| Formula | Method | Remark | φ_Bn [eV] |
|---|---|---|---|
| Ta2Si/AlGaN2(000-1) contact | ML-r²SCAN with HSE06 band edges | this method failed a lab check | 1.40 |
| GdB2/Ge(110) contact | ML-r²SCAN with HSE06 band edges | this method failed a lab check; 4f levels left out | 0.53 |
| BaSi/InAlAs2(001) contact | ML-r²SCAN with HSE06 band edges | this method failed a lab check | 0.30 |
| YGa2 on CdZnTe2(110) | ML-r²SCAN with HSE06 band edges | this method failed a lab check | 0.40 |
| ScZn12/AlP(001) contact | ML-r²SCAN with HSE06 band edges | this method failed a lab check | 0.46 |
| Ta2Co/H-terminated diamond(001) contact | ML-r²SCAN with HSE06 band edges | this method failed a lab check | 4.44 |
| AuZn/ZnO(0001) contact | ML-r²SCAN with HSE06 band edges | this method failed a lab check | -0.06 |
| TiAl2/3C-SiC(110) contact | ML-r²SCAN with HSE06 band edges | this method failed a lab check | 0.47 |
| Mo3Ga/diamond(001) contact | ML-r²SCAN with HSE06 band edges | this method failed a lab check | 4.08 |
| Zr3Cu4Si2 on InGaP2(001) | ML-r²SCAN with HSE06 band edges | this method failed a lab check | 0.75 |
| TaCr2/ZnO(000-1) contact | ML-r²SCAN with HSE06 band edges | this method failed a lab check | 0.27 |
| Sr5Ge3/ZnO(0001) contact | ML-r²SCAN with HSE06 band edges | this method failed a lab check | -0.59 |
| Ir2P/InGaP2(110) contact | ML-r²SCAN with HSE06 band edges | this method failed a lab check | 0.77 |
| ZrW2/3C-SiC(110) contact | ML-r²SCAN with HSE06 band edges | this method failed a lab check | 0.49 |
| VPt/Si(001) contact | ML-r²SCAN with HSE06 band edges | this method failed a lab check | 0.62 |
| Ag3In/Si(111) contact, with Er segregated at the interface | ML-r²SCAN with HSE06 band edges | this method failed a lab check; 4f levels left out | 0.48 |
| Ni2In3/AlGaSb2(001) contact | ML-r²SCAN with HSE06 band edges | this method failed a lab check | 0.47 |
| RhSn2/GaAs(110) contact | ML-r²SCAN with HSE06 band edges | this method failed a lab check | 0.73 |
| VIr/ZnO(000-1) contact | ML-r²SCAN with HSE06 band edges | this method failed a lab check | 0.03 |
| VGe2/InP(001) contact | ML-r²SCAN with HSE06 band edges | this method failed a lab check | 0.34 |
| YAu/ZnO(0001) contact | ML-r²SCAN with HSE06 band edges | this method failed a lab check | -0.50 |
| ScCu/3C-SiC(001) contact | ML-r²SCAN with HSE06 band edges | this method failed a lab check | 0.23 |
| RuO2/CdTe(001) contact | ML-r²SCAN with HSE06 band edges | this method failed a lab check | 0.72 |
| PdPb2/SiGe(001) contact | ML-r²SCAN with HSE06 band edges | this method failed a lab check | 0.79 |
| YB12/Si(001) contact | ML-r²SCAN with HSE06 band edges | this method failed a lab check | 0.39 |
| AuCu/ZnSe(110) contact | ML-r²SCAN with HSE06 band edges | this method failed a lab check | 1.10 |
| Fe3Ge on N-terminated diamond(001) | ML-r²SCAN with HSE06 band edges | this method failed a lab check | 3.15 |
| Ta3B4/GaN(0001) contact | ML-r²SCAN with HSE06 band edges | this method failed a lab check | 1.34 |
| V3Pt/c-BN(001) contact | ML-r²SCAN with HSE06 band edges | this method failed a lab check | 3.39 |
| ErPt3/GaN(000-1) contact | ML-r²SCAN with HSE06 band edges | this method failed a lab check; 4f levels left out | 1.50 |
| Fe3Ge on diamond(111) | ML-r²SCAN with HSE06 band edges | this method failed a lab check | 4.14 |
| Pt7Cu/Si(110) contact, with Se segregated at the interface | ML-r²SCAN with HSE06 band edges | this method failed a lab check | 0.44 |